Estimated by a model fitted to DFT

{"formula": "CuPd(110) on N-ended Ta2N(0001) (ε-Fe2N structure)", "xc": "ML-r2SCAN+rVV10", "remark": "this method has passed no lab check, and failed one on pairs that react", "W_sep [J/m2]": 2.2}
{"formula": "Ni3Ge(100) (Pm-3m)/SrMg(100) (Pm-3m)", "xc": "ML-r2SCAN+rVV10", "W_sep [J/m2]": 3}
{"formula": "HfMo2(110) (Fd-3m)/ZrO2(110) (Fm-3m)", "xc": "ML-r2SCAN+rVV10", "remark": "this method failed a lab check: work of separation", "W_sep [J/m2]": 2.8}
{"formula": "LaPt2(111) (Fd-3m)/Os(10-11) (P63/mmc)", "xc": "ML-r2SCAN+rVV10", "W_sep [J/m2]": 4}
{"formula": "CuS(0001) (P63/mmc)/NbSb2(20-1) (C2/m)", "xc": "ML-r2SCAN+rVV10", "W_sep [J/m2]": 1.2}
{"formula": "ScPt(110) (Pm-3m)/CuSe2(101) (Pnnm)", "xc": "ML-r2SCAN+rVV10", "W_sep [J/m2]": 2.4}
{"formula": "Ibam SiSe2(010) on Pnnm CaCl2(010)", "xc": "ML-r2SCAN+rVV10", "W_sep [J/m2]": 0.2}
{"formula": "Li2Te(111) (Fm-3m)/SnO2(100) (P42/mnm)", "xc": "ML-r2SCAN+rVV10", "W_sep [J/m2]": 0.7}
{"formula": "Ti-terminated CaTiO3(010) with a Ba(110) overlayer", "xc": "ML-r2SCAN+rVV10", "remark": "this method failed a lab check: a work of adhesion's change between two substrates", "W_sep [J/m2]": 1.6}
{"formula": "Ta-terminated ε-TaN-type TaN(0001) with a Sc(0001) overlayer", "xc": "ML-r2SCAN+rVV10", "remark": "this method has passed no lab check, and failed one on pairs that react", "W_sep [J/m2]": 4.3}
{"formula": "N-terminated Ta2N(11−21) with a Ce(001) overlayer", "xc": "ML-r2SCAN+rVV10", "remark": "this method has passed no lab check, and failed one on pairs that react", "W_sep [J/m2]": 2.9}
{"formula": "Fm-3m Rh(110) on Fm-3m Co2MnSi(211)", "xc": "ML-r2SCAN+rVV10", "W_sep [J/m2]": 5.1}
{"formula": "Nb3Sn(110) (Pm-3n)/VNi3(101) (I4/mmm)", "xc": "ML-r2SCAN+rVV10", "W_sep [J/m2]": 5.1}
{"formula": "R-3 Mo3Te4(10-11) on I4/mcm Fe2B(001)", "xc": "ML-r2SCAN+rVV10", "W_sep [J/m2]": 1.9}
{"formula": "YVO4(100) with a Ce(001) overlayer", "xc": "ML-r2SCAN+rVV10", "remark": "this method failed a lab check: a work of adhesion's change between two substrates", "W_sep [J/m2]": 1.8}
{"formula": "Li3PO4(010) with a Ni(001) overlayer", "xc": "ML-r2SCAN+rVV10", "remark": "this method failed a lab check: a work of adhesion's change between two substrates", "W_sep [J/m2]": 0.9}
{"formula": "Cu15Si4(110) (I-43d)/SrTl(110) (Pm-3m)", "xc": "ML-r2SCAN+rVV10", "W_sep [J/m2]": 2}
{"formula": "YH2(111) (Fm-3m)/Al(100) (Fm-3m)", "xc": "ML-r2SCAN+rVV10", "W_sep [J/m2]": 1.5}
{"formula": "P63/mmc PtSb(10-10) on Pm-3m ScAl3(110)", "xc": "ML-r2SCAN+rVV10", "W_sep [J/m2]": 2.3}
{"formula": "P42/mnm Ti2N(110) on Pm-3m NdZn(110)", "xc": "ML-r2SCAN+rVV10", "W_sep [J/m2]": 2.6}
{"formula": "ScB2(0001) (P6/mmm)/ZrO2(111) (Fm-3m)", "xc": "ML-r2SCAN+rVV10", "remark": "this method failed a lab check: work of separation", "W_sep [J/m2]": 2.1}
{"formula": "ZrTe(10-11) (P-6m2)/Cu2SiS3(010) (Cc)", "xc": "ML-r2SCAN+rVV10", "remark": "this method failed a lab check: work of separation", "W_sep [J/m2]": 1.9}
{"formula": "Pd4Se(110) (P-421c)/TaB(111) (Cmcm)", "xc": "ML-r2SCAN+rVV10", "W_sep [J/m2]": 4.7}
{"formula": "VNi3(101) (I4/mmm)/Pt2Ge3(100) (Pnma)", "xc": "ML-r2SCAN+rVV10", "W_sep [J/m2]": 4.3}